Formula  Space group  Functional  Result
RePtTh4  Pbam  ML-DFT (r2SCAN)  size of the spin polarisation at Fermi level 1.7 %
monoclinic AlNaSe2  C2/c  ML-DFT (r2SCAN)  ionic permittivity 4.7